Surrogate-model predictions for real and hypothetical materials (not calculations).

crystal  symmetry  case  method  remark  result
ScMnCsSe3  P-1  -  ML-DFT-r2SCAN  -  hole effective mass 4.7 mₑ
amorphous Ga0.05Si0.18Sb0.19S0.58  -  -  ML-r2SCAN+D3  a learned potential made the glass  predicted E_gap (excl. tail states) 2.04 eV
WTiN2  Pnma  -  ML-DFT-r2SCAN  -  rigidity modulus 199 GPa
amorphous Hf0.76La0.13Y0.11O1.88  -  -  ML-r2SCAN+rVV10  a learned potential made the glass  elastic modulus 132 GPa
Zn0.5Cd0.5Se/CdTe interface (substrate: CdTe(001))  -  -  ML-HSE06 + SOC  this method failed a lab check  VBM of Zn0.5Cd0.5Se relative to CdTe -0.30 eV
Sn5P6O24  C2/c  -  ML-DFT-r2SCAN  -  hole effective mass 6.1 mₑ
tetragonal CuInS2(101) on top of tetragonal CuAu(101)  -  -  ML-r2SCAN+rVV10  this method failed a lab check  work of separation W_sep 1.30 J m⁻²
In0.75Al0.25P/In0.375Ga0.625P interface (substrate: Ge(110))  -  -  ML-HSE06 + SOC  this method failed a lab check  VBM of In0.75Al0.25P relative to In0.375Ga0.625P -0.01 eV
HgF2 (mercury(II) fluoride)  P42/mnm  -  ML-r2SCAN+U and HSE06  -  static relative permittivity 9.2
amorphous SiO2/HfO2 stack with an oxide layer whose cations are 50% polonium and 50% thulium  -  -  ML-DFT-r2SCAN  a learned potential made the glass; this method failed a lab check; the HfO2 is largely crystalline  Vth change -0.720 V
film of Ag(111) on M′-fergusonite-type YTaO4(−111)  -  -  ML-r2SCAN+rVV10 with HSE06 band edges  -  barrier height Φ_Bn 1.72 eV
Sc2CoIn  P4/mmm  (102) surface  ML-RPBE  -  RPBE-calculated hydrogen adsorption energy ΔE_H* -0.82 eV